A fitted model's guesses (not calculations):

When Na5AtI4 [C2/m] is calculated with ML-r2SCAN+rVV10, the hole effective mass m_h* is 1.48 m_0. When MgRuF6 [P-1] is calculated with ML-HSE06, the electronic part of the relative permittivity (ε_el) is 2.38. We ran ML-r2SCAN+rVV10 on the ZrN (110)/CuAu (101) interface (remark: this method failed a lab check) and found that its interface separation energy is 2.70 J m-2. When a substitutional K impurity at the Cd site in CdSnAs2 [I-42d] is calculated with ML-DD-RSH-CAM (remark: further charges may be stable), the E(0/−) - E_VBM is 0.06 eV. We ran ML-r2SCAN+rVV10 on amorphous As22Pb78 (remark: a learned potential made the glass) and found that its formation energy is 0.00 eV per atom. We ran ML-r2SCAN+rVV10 with HSE06 band edges on rhombohedral BaTiO3 (11-20) on a cubic ZnTe (110) substrate and found that its valence band lineup (BaTiO3 measured from ZnTe) is -2.95 eV. We ran ML-r2SCAN on the PdAs2/6H-SiC (0001) metal-semiconductor junction and found that its specific interfacial energy is 1.71 J m-2. When Ni3B7O13I [P-1] is calculated with ML-r2SCAN+U+rVV10, the elastic shear modulus is 61 GPa. When LaCuO2 [Pa-3] is calculated with ML-HSE06, the electronic part of the relative permittivity (ε_el) is 4.30. We ran ML-HSE06 on amorphous Ge13As87 (remark: a learned potential made the glass) and found that its predicted gap without tail states is 1.72 eV. We ran ML-r2SCAN on Ca3MoO6 [R-3] (remark: without LO-TO splitting) and found that its maximum zone-center phonon frequency (no LO-TO splitting) is 780 cm^-1. When amorphous 49.3Al2O3–44.8MgO–6TiO2 (mol%) is calculated with ML-r2SCAN+rVV10 (remark: a learned potential made the glass), the Young's modulus of elasticity is 139 GPa. We ran ML-r2SCAN on Ca4Mn6In3CuPt2 [R-3m] and found that its predicted band-gap energy is 0.00 eV. When Ag5Al3 [P1] is calculated with ML-r2SCAN, the elastic shear modulus is 33.8 GPa. We ran ML-r2SCAN+rVV10 on Nb (110)/WSi2N4 monolayer and found that its unrelaxed work of separation W_sep is 0.46 J m-2. When Li2YGa4 [P4/mmm] is calculated with ML-r2SCAN, the predicted band-gap energy is 0.00 eV.